Estimated by a model fitted to DFT

- cubic TiC (100) deposited on TiO2 (101) [P4_2/mnm]: ML-r2SCAN+rVV10 (remark: this method failed a lab check: work of separation) separation work 1.2 J/m2
- cubic YbHg (100) deposited on orthorhombic SrBi2Ta2O9 (100): ML-r2SCAN+rVV10 (remark: this method failed a lab check: work of separation) separation work 2.7 J/m2
- cubic AgI (110) deposited on tetragonal MgF2 (110): ML-r2SCAN+rVV10 separation work 0.4 J/m2
- tetragonal Zr3Te (100) deposited on tetragonal Hf3Te2 (001): ML-r2SCAN+rVV10 separation work 1.1 J/m2
- Fd-3m ZrMo2(111) on R-3m Bi(0001): ML-r2SCAN+rVV10 separation work 2.2 J/m2
- tetragonal TaNi2 (001) deposited on tetragonal Mn2Au (001): ML-r2SCAN+rVV10 separation work 3.7 J/m2
- cubic ZrIr3 (100) deposited on monoclinic TiO (20-1): ML-r2SCAN+rVV10 separation work 4.3 J/m2
- hexagonal BaAg5 (10-10) deposited on orthorhombic SiSe2 (110): ML-r2SCAN+rVV10 (remark: this method failed a lab check: work of separation) separation work 0.6 J/m2
- monoclinic Ni3Sn4 (100) deposited on orthorhombic LaBO3 (100): ML-r2SCAN+rVV10 (remark: this method failed a lab check: work of separation) separation work 1.3 J/m2
- Fddd TiSi2(111) on Im-3m Li(110): ML-r2SCAN+rVV10 separation work 1.9 J/m2
- Fm-3m Au(100) on Fddd TiSi2(111): ML-r2SCAN+rVV10 separation work 2.4 J/m2
- orthorhombic OsAs2 (101) deposited on tetragonal Ba2ZrO4 (001): ML-r2SCAN+rVV10 separation work 0.8 J/m2
- Hf (0001)/GaPO4 (01−12): ML-r2SCAN+rVV10 (remark: this method failed a lab check: a work of adhesion's change between two substrates) ideal work of separation (W_sep) 2.6 J/m2
- tetragonal Fe2B (101) deposited on monoclinic HgCdO2 (11-1): ML-r2SCAN+rVV10 (remark: this method failed a lab check: work of separation) separation work 1.9 J/m2
- cubic SrTiO3 (100) deposited on cubic KZnF3 (100): ML-r2SCAN+rVV10 separation work 2.1 J/m2
- Fm-3m PbF2(111) on P21/m ZrS3(001): ML-r2SCAN+rVV10 separation work 0.3 J/m2